Surrogate-model predictions

hexagonal Hf2S(0001)/hexagonal Ta5N6(0001) interface
functional: ML-r2SCAN+rVV10
interface separation energy: 2.7 J/m2